Estimated by a model fitted to DFT

| crystal | space group | system | theory | result |
|---|---|---|---|---|
| rutile TiO2 | - | nearest-neighbor K_i–Nb_Ti pair | estimated HSE06 hybrid DFT | binding energy (positive if they attract) (Nb_Ti(+1) + K_i(+1) → Nb_Ti–K_i(+2)) -0.04 eV |
| bixbyite In2O3 | Ia-3 | S on O's site next to Ti on In's site | estimated HSE06 hybrid DFT | binding energy (positive if they attract) (S_O(+4) + Ti_In(+1) → S_O–Ti_In(+5)) -0.59 eV |